ML-r2SCAN+rVV10 predicts that Rb$_{2}$LiP (space group P6$_{3}$/mmc, no. 194) has a bulk modulus B$_{0}$ of 17 GPa.